Surrogate-model predictions

At the ML-r2SCAN+rVV10 level, potassium hexachlorostannate (110) covered by gallium arsenide (110) shows a W_sep of 0.29 J/m².
At the ML-r2SCAN+rVV10 level, Sr₃Sn₂O₇(100) covered by titanium nitride (100) (remark: this method failed a lab check: work of separation) shows a W_sep of 1.06 J/m².
At the ML-r2SCAN+rVV10 level, I41/amd MoB(001) on Im-3m W(110) shows a W_sep of 6.03 J/m².
At the ML-r2SCAN+rVV10 level, strontium(101̄0) covered by Ti₅Te₄(100) shows a W_sep of 0.94 J/m².
At the ML-r2SCAN+rVV10 level, NdMg₂(110) covered by ytterbium(110) shows a W_sep of 1.53 J/m².
At the ML-r2SCAN+rVV10 level, Rb₂PtS₂(001) covered by cubic zinc sulfide (110) shows a W_sep of 0.33 J/m².
At the ML-r2SCAN+rVV10 level, Fm-3m Cu(100) on Pm-3m MgAg(111) shows a W_sep of 2.45 J/m².
At the ML-r2SCAN+rVV10 level, gallium arsenide (110) covered by LaMg₃(100) (remark: this method failed a lab check: work of separation) shows a W_sep of 1.74 J/m².
According to ML-r2SCAN+rVV10, the calcium(111)/zinc oxide (112̄0) interface (remark: this method failed a lab check: a work of adhesion's change between two substrates) has a W_sep of 2.01 J/m².
According to ML-r2SCAN+rVV10, SrMg₂N₂(0001) covered by zirconium(101̄1) (remark: this method failed a lab check: work of separation) has a W_sep of 1.99 J/m².
According to ML-r2SCAN+rVV10, TiGa₃(101) covered by Gd₂BiO₂(001) has a W_sep of 2.26 J/m².
According to ML-r2SCAN+rVV10, praseodymium(0001) covered by PrPt₂(111) has a W_sep of 2.6 J/m².
At the ML-r2SCAN+rVV10 level, thorium(111) covered by Mo₂GaC(101̄2) shows a W_sep of 3.45 J/m².
At the ML-r2SCAN+rVV10 level, the tungsten(110)/BaO-terminated barium zirconate (001) interface (remark: this method failed a lab check: a work of adhesion's change between two substrates) shows a W_sep of 1.04 J/m².
At the ML-r2SCAN+rVV10 level, chromium(100) covered by chromium aluminum carbide (101̄0) shows a W_sep of 2.83 J/m².
According to ML-r2SCAN+rVV10, LaCd(100) covered by Ti₅Te₄(100) has a W_sep of 1.27 J/m².
According to ML-r2SCAN+rVV10, the gold(001)/strontium molybdate(IV) (110) interface (remark: this method has passed no lab check, and failed one on pairs that react) has a W_sep of 1.42 J/m².
At the ML-r2SCAN+rVV10 level, the AgMg(110)/tin monoxide (001) interface (remark: this method failed a lab check: a work of adhesion's change between two substrates) shows a W_sep of 0.49 J/m².
According to ML-r2SCAN+rVV10, Sr(001) on Ti-ended Ti2AlN(0001) (211 MAX structure) (remark: this method has passed no lab check, and failed one on pairs that react) has a W_sep of 1.84 J/m².
According to ML-r2SCAN+rVV10, P42/n Ag4SiO4(101) on Pnma GeSe(100) has a W_sep of 0.97 J/m².
According to ML-r2SCAN+rVV10, TiAlN₂(001) [rock salt (100)] covered by TmAu(100) has a W_sep of 2.35 J/m².
According to ML-r2SCAN+rVV10, V₃Sn(110) covered by V₃Sb(110) has a W_sep of 6.85 J/m².
At the ML-r2SCAN+rVV10 level, silver gallium sulfide (101) covered by cesium lead chloride (100) shows a W_sep of 0.51 J/m².
According to ML-r2SCAN+rVV10, Pm-3m ScPd3(111) on Cmc21 Zn2PN3(100) (remark: this method failed a lab check: work of separation) has a W_sep of 1.85 J/m².
According to ML-r2SCAN+rVV10, tellurium trioxide (112̄0) covered by beryllium oxide (101̄0) has a W_sep of 1.39 J/m².
At the ML-r2SCAN+rVV10 level, P4/mmm TiAl(110) on I4/mcm TlInTe2(211) (remark: this method failed a lab check: work of separation) shows a W_sep of 1.27 J/m².
According to ML-r2SCAN+rVV10, the lead(001)/lithium fluoride (001) interface (remark: this method failed a lab check: a work of adhesion's change between two substrates) has a W_sep of 0.23 J/m².
At the ML-r2SCAN+rVV10 level, ditantalum boride (211) covered by ruthenium(0001) shows a W_sep of 5.72 J/m².
At the ML-r2SCAN+rVV10 level, LaGa₂(0001) covered by terbium(0001) shows a W_sep of 2.77 J/m².
According to ML-r2SCAN+rVV10, Pd₄Se(100) covered by LaNi₂(111) has a W_sep of 3.71 J/m².
At the ML-r2SCAN+rVV10 level, niobium phosphide (101) covered by Nb₂Se(100) shows a W_sep of 2.1 J/m².
According to ML-r2SCAN+rVV10, cubic carbon(100) covered by LaNi₂(110) (remark: this method failed a lab check: work of separation) has a W_sep of 3.66 J/m².